A fitted model's guesses for materials that may not exist.

We ran ML-DFT-r2SCAN on the neutral H vacancy (VH) in RbH2PO3 (P2_1/c) (H-rich) and found that its formation energy is 2.43 eV.
We ran ML-DFT-r2SCAN on the neutral Mo vacancy (VMo) in Mo3CuP3 (Cmcm) (Mo-rich) and found that its formation energy is 1.43 eV.
When the neutral P vacancy (VP) in W4CP2 (P-62m) (P-rich) is calculated with ML-DFT-r2SCAN, the formation energy is 1.59 eV.
When the neutral Ge vacancy (VGe) in CaLaGe (P6_3/mmc) (Ge-rich) is calculated with ML-DFT-r2SCAN, the formation energy is 3.11 eV.